Q: What does ML-DFT-r2SCAN give for the Mn-Ni-In compound MnNi₁₄In (R3m)?
A: The magnetic polarization J is 0.832 T.

Task: estimate the ML-DFT-r2SCAN result for the Mg-Ni-Au compound MgNi₄Au (F4̄3m).
Answer: magnetic polarization J 0.246 T